Q: What does ML-r²SCAN give for Sn3B16Ir4Pd9 (Cmmm)?
A: The smallest principal value of unscreened ħω_p is 2.19 eV.

Q: What does ML-r2SCAN+U give for La2CoFeO6 (P21/c) (at 300 K)?
A: The lattice thermal conductivity is 4.5 W/m·K.

Task: estimate the ML-r²SCAN result for Mg₃BeTe₄ (Pmn2₁).
Answer: reflectance R (hν < E_g) 0.159

Task: estimate the ML-r²SCAN result for YMg₁₀MnVIn (Pmmm).
Answer: volume-specific absorption cross-section σ_abs/V of a small sphere in H₂O (400–700 nm) 13.6 μm²/μm³